1. Sc4Rh2SnAu [R-3m]: ML-r2SCAN meta-GGA shear modulus 33.6 GPa
2. Cu1 Pr1 S2(001) [Pnma, No. 62], from the bulk band edges: ML-r2SCAN+rVV10 (remark: 4f levels left out) E_vac − E_VBM 5.59 eV
3. In0.4375Ga0.5625As0.9375Sb0.0625/aluminum phosphide heterojunction (substrate: InP(001)): ML-HSE06 + SOC (remark: this method failed a lab check) valence band lineup (In0.4375Ga0.5625As0.9375Sb0.0625 measured from AlP) 0.72 eV
4. CuGe2Sb3 [Cc]: ML-r2SCAN meta-GGA formation energy from the elements 0.08 eV per atom